Estimated by a model fitted to DFT

Within surrogate r²SCAN+rVV10, an orthorhombic CrB(111)/cubic ScPt3(100) stack is found to have a work of separation of 4.09 J/m².

Within surrogate r²SCAN+rVV10, Ce(001) on LiCl(001) (rock salt structure) (remark: this method failed a lab check: a work of adhesion's change between two substrates) is found to have a work of separation of 0.38 J/m².

Within surrogate r²SCAN+rVV10, a cubic Fe(111)/TiSi2-type RuAl2(001) stack (remark: this method failed a lab check: work of separation) is found to have a work of separation of 3.1 J/m².

Pm-3m ScPt(110) on Cmce KO(010) was studied in surrogate r²SCAN+rVV10 (remark: this method failed a lab check: work of separation), where its work of separation equals 1.05 J/m².

P63/mcm Ti5Si3(10-10) on I4/mmm TaNi2(001) was studied in surrogate r²SCAN+rVV10, where its work of separation equals 4.62 J/m².

Within surrogate r²SCAN+rVV10, a hexagonal PtSn(10-10)/trigonal CaMg2Bi2(0001) stack (remark: this method failed a lab check: work of separation) is found to have a work of separation of 1.45 J/m².

a hexagonal TiB2(10-11)/anti-ThCr2Si2-type La2BiO2(103) stack was studied in surrogate r²SCAN+rVV10, where its work of separation equals 1.52 J/m².

Within surrogate r²SCAN+rVV10, a tetragonal TaTe4(100)/tetragonal InGaP2(100) [zincblende (110)] stack (remark: this method failed a lab check: work of separation) is found to have a work of separation of 0.45 J/m².

the ScPO4(100) (zircon type)/Pd(001) interface was studied in surrogate r²SCAN+rVV10 (remark: this method failed a lab check: a work of adhesion's change between two substrates), where its work of separation equals 0.82 J/m².

an orthorhombic CrB(111)/hexagonal Ti(0001) stack was studied in surrogate r²SCAN+rVV10, where its work of separation equals 5.42 J/m².

Within surrogate r²SCAN+rVV10, a hexagonal MoSe2(0001)/orthorhombic Na2S5(110) stack is found to have a work of separation of 0.2 J/m².

a bcc Na(110)/cubic Mo3Ga(111) stack was studied in surrogate r²SCAN+rVV10, where its work of separation equals 1.54 J/m².

a hexagonal WN(10-10)/orthorhombic Cu2SnTe3(010) stack was studied in surrogate r²SCAN+rVV10, where its work of separation equals 0.69 J/m².

C2/m Hf2Te(001) on I4/mmm NbGa3(001) was studied in surrogate r²SCAN+rVV10, where its work of separation equals 1.77 J/m².

Within surrogate r²SCAN+rVV10, R-3m B6As(10-11) on Fm-3m NaI(100) is found to have a work of separation of 0.41 J/m².

a fcc Al(110)/orthorhombic Ta5B6(010) stack was studied in surrogate r²SCAN+rVV10, where its work of separation equals 3.24 J/m².

Within surrogate r²SCAN+rVV10, P-6m2 NbN(10-10) on C2/m Zn2V2O7(110) (remark: this method failed a lab check: work of separation) is found to have a work of separation of 0.95 J/m².

an orthorhombic Ti3B4(001)/trigonal BaZnO2(10-10) stack was studied in surrogate r²SCAN+rVV10 (remark: this method failed a lab check: work of separation), where its work of separation equals 2.73 J/m².

a hexagonal Tc(0001)/cubic Si(110) stack was studied in surrogate r²SCAN+rVV10 (remark: this method failed a lab check: work of separation), where its work of separation equals 3.85 J/m².

the PdCoO2(01−11) (delafossite type)/In(101) interface was studied in surrogate r²SCAN+rVV10 (remark: this method has passed no lab check, and failed one on pairs that react), where its work of separation equals 2.02 J/m².

a tetragonal YPO4(100)/orthorhombic As2SO6(001) stack was studied in surrogate r²SCAN+rVV10, where its work of separation equals 0.47 J/m².

a fcc Au(110)/rhombohedral PtTe(0001) stack was studied in surrogate r²SCAN+rVV10, where its work of separation equals 1.28 J/m².

a L12 ThRh3(110)/hexagonal Zr5Si3(10-10) stack was studied in surrogate r²SCAN+rVV10, where its work of separation equals 5.41 J/m².

Within surrogate r²SCAN+rVV10, a cubic V3Sb(110)/hexagonal C(0001) stack is found to have a work of separation of 1.75 J/m².